compound; space group; case; method; formation energy of a pair of neighbouring anti-site defects [eV]
AuTlTe; #198; Tl–Te exchange defect, charge: 0; ML-r²SCAN+rVV10; 1.13
K₄Ho₃LaTe₈; #166; La–Ho exchange defect, charge: 0; ML-r²SCAN+rVV10; -0.07
SrCuP2O7; P21/c; Sr and Cu on each other's sites, charge: 0; ML-r2SCAN; 2.66
MgHg2Cd2Te5; I-4m2; Cd and Mg on each other's sites, charge: 0; ML-r²SCAN+rVV10; -0.07
CaB₂F₈; #12; Ca–B exchange defect, charge: 0; ML-r²SCAN+rVV10; 3.75
Cr₇SiS₅; #63; Cr–Si exchange defect, charge: 0; ML-r2SCAN; 2.44
C6H6N4O8; P-1; H and N on each other's sites, charge: 0; ML-r2SCAN; 1.25
Ca2Ta2O7; P21; Ca and Ta on each other's sites, charge: 0; ML-r2SCAN; 2.73
SrNiO3; P63mc; Sr and Ni on each other's sites, charge: 0; ML-r²SCAN+U; 6.46
NiSn; #194; Ni–Sn exchange defect, charge: 0; ML-r2SCAN; 3.17
KAl2SbO6; C2/m; K and Al on each other's sites, charge: 0; ML-r2SCAN; 5.38
MgLu₂O₄; #62; Mg–Lu exchange defect, charge: 0; ML-r2SCAN; 0.82